Estimates, from a fitted model

Columns: ML-estimated average atomic volume [Å³/atom]; ML-estimated thermal conductivity [W/(m K)]; ML-estimated Debye temperature [kelvin]; ML-estimated formation enthalpy [eV atom⁻¹]; ML-estimated rigidity modulus [GPa]
Ca8Cl3O10 15.7 3.73 421 -2.83 34.0
Ag1 F11 K1 Zr2 [P-1, No. 2] 15.5 1.34 239 -3.32 13.3
As3 Ba1 Os1 23 4.29 242 -0.61 39.0
K2Ca2Te7 35 1.21 158 -1.00 11.7
Al9 Ru5 Y2 15.9 16.1 431 -0.68 78
LiFeH2Cr2O9 11.5 2.51 405 -1.64 26.5
Cs2H6C3S4O8 15.6 0.98 196 -1.12 6.0
Fe2 K1 Sb2 24 2.36 190 -0.21 16.1
Ag2S9Pd14 16.1 2.41 222 -0.32 29.9
CdH8Si4Br2O2 16.6 1.46 207 -0.60 6.8
ZrSiRh 15.9 12.0 399 -1.15 103
Ge1 In1 S3 22 1.89 225 -0.61 18.5
ZnLaAgTe3 29 0.76 182 -0.94 19.0
Mg0.05Ge2Cu0.95CdO6 11.9 4.09 418 -1.65 47.4
Cs5NaAs3H3O12 18.2 0.85 213 -1.79 12.0
LiTbAs2H2CO7 12.2 1.44 347 -1.87 25.2